Machine-learning estimates, not calculations

- LaOF(001)/RuTe₂(100): ML-r2SCAN+rVV10 ideal work of separation 0.7 J m⁻²